| Formula | Symmetry | Functional | Mean lattice thermal conductivity with one isotope of each element at 300 K by the Boltzmann equation in r2SCAN [W/(m K)] |
|---|---|---|---|
| Cu₂MgSnS₄ | P4̄2m, No. 111 | ML-r²SCAN | 6 |